Machine-learning estimates, not calculations

2H-WSe2 (P63/mmc), S occupying one Se site immediately neighbouring one P atom in place of a host Se atom
functional: ML-predicted HSE06
remark: shallow levels aren't counted
transition level above valence band (0/-1): 0.12 eV

zinc-blende InP, vacancy left by a missing In atom immediately neighbouring an interstitial Cr atom
functional: surrogate HSE06
remark: shallow levels aren't counted
+1/0 ionization level above the VBM: 0.16 eV